Surrogate-model predictions

Task: estimate the estimated r2SCAN+rVV10 result for P6/mmm BaAg5(10-10) on Pm-3n V3Si(111).
Answer: ideal work of separation 2.64 J m⁻²

Task: estimate the estimated r2SCAN+rVV10 result for Fd-3m Lu2Ti2O7(110) on Fm-3m Tl2PtCl6(110).
Answer: ideal work of separation 0.54 J m⁻²